Estimated by a model fitted to DFT

Crystal, Space group, System, Theory, Remark, Result
alpha-Al2O3, -, nearest-neighbor pair of an O_i interstitial and Ta in place of one Al atom, ML-predicted HSE06, shallow levels aren't counted, ε(+2/0) measured down from the conduction band edge 5.33 eV
BN, F-43m, nearest-neighbour configuration of interstitial Ni and a single Fe interstitial, ML-estimated HSE06, -, neutral binding energy 1.17 eV
ZnS, F-43m, "interstitial Hf atom, q = +4, zinc-blende", surrogate HSE06, -, rate-limiting migration barrier 1.89 eV
HfSiO4, I41/amd, "migration of interstitial ruthenium, zircon-type, charge 0", estimated r2SCAN, -, long-range migration barrier 0.97 eV
3C-SiC, -, Al at a Si site next to Au replacing a C atom, ML-HSE06, -, binding energy of the -2 complex 0.07 eV
HfO2, -, "Cu interstitial with charge 0, polar orthorhombic", ML-HSE06, -, diffusion barrier 1.28 eV
Y2O3, -, "substitutional Cl on the O sublattice diffusing with a O vacancy, q = +1, bixbyite", surrogate r2SCAN, -, migration barrier 2.76 eV
germanium, -, nearest-neighbor pair of Zn at a Ge site and Al at a Ge site, ML-predicted HSE06, shallow levels aren't counted, -2/-3 charge-state transition energy above the VBM 0.52 eV